At the ML-r2SCAN and r2SCAN+rVV10 level, Bi2GeSe5 (Pnma) shows an electronic contribution to the dielectric constant of 12.1.

At the ML-HSE06, on the structure from r2SCAN+U level, Ca2ScO6 (P-1, triclinic) shows an optical dielectric constant ε_∞ calculated with HSE06 of 3.26.

According to ML-r2SCAN and r2SCAN+rVV10, Cs6Cd7Sn3Te13S3 (C2/m) has an electronic contribution to the dielectric constant of 5.79.

At the ML-HSE06 level, AlCdF5 (Cmcm, orthorhombic) shows an electronic contribution to the dielectric constant of 2.09.